{"formula": "Al-Sr-Ge-O glass (cation ratio Al:Sr:Ge = 46:27:27)", "xc": "ML-r2SCAN+rVV10", "remark": "a learned potential made the glass", "Young's modulus [GPa]": 80}
{"formula": "1L-WSe2 contacted by AuIn2 (111)", "xc": "ML-r2SCAN+rVV10 with HSE06 band edges", "remark": "this method failed a lab check", "electron barrier [eV]": 0.74}
{"formula": "interface of GaAs with In0.375Ga0.625As0.9375P0.0625 on AlAs(110)", "xc": "ML-HSE06 + spin-orbit coupling", "remark": "this method failed a lab check", "electron barrier from the first layer into the second [eV]": -0.22}
{"formula": "SmTlS2", "sg": "R-3m, No. 166", "case": "neutral missing S atom, S-rich", "xc": "ML-DFT-r2SCAN", "defect formation energy [eV]": 4.37}